formula  symmetry  system  functional  result
Pd(001) on ZnWO4(010) (wolframite structure)  -  -  ML-r2SCAN+rVV10 with HSE06 band edges  n-type Schottky barrier height 1.0 eV
C7H5ClO2Ru  P21/c  (001) surface  ML-DFT-r2SCAN  r2SCAN-calculated sulfur adsorption energy ΔE_S 0.5 eV